Estimated by a model fitted to DFT

crystal  symmetry  case  theory  remark  result
monoclinic ZrO2  P21/c  Ca on Zr's site next to Mg on Zr's site  estimated HSE06  -  binding energy (positive if they attract) (Ca_Zr(0) + Mg_Zr(0) → Ca_Zr–Mg_Zr(0)) 0.97 eV
rutile GeO2  -  N_i migration, q = -3  estimated r2SCAN  -  migration barrier 1.67 eV
wurtzite AlN  P63mc  Ge on Al's site next to interstitial Mn  estimated HSE06  -  binding energy (positive if they attract) (Ge_Al(+1) + Mn_i(0) → Ge_Al–Mn_i(+1)) 0.22 eV
β-Ga2O3  -  vanadium in an interstitial position next to a Ti-for-Ga substitution  surrogate HSE06  -  binding energy (positive if they attract) (Ti_Ga(+1) + vanadium_i(+3) → Ti_Ga–vanadium_i(+4)) -1.08 eV
zinc-blende ZnS  F-43m  Y on Zn's site next to interstitial Cu  ML-HSE06  shallow levels aren't counted  transition level above valence band (+2/0) 2.33 eV
zircon (ZrSiO4)  -  Y–Be defect pair (Y_Si–Be_Si)  surrogate HSE06  -  binding energy (positive if they attract) (between neutral defects) 1.74 eV
zinc-blende GaAs  F-43m, cubic  Mn–Cu defect pair (Mn_Ga–Cu_Ga)  estimated HSE06  shallow levels aren't counted  transition level above valence band (-1/-2) 0.57 eV
zinc-blende SiC  -  Be–Ti defect pair (Be_i–Ti_Si)  ML-predicted HSE06  -  binding energy (positive if they attract) (Fermi level at the valence band's top) 0.65 eV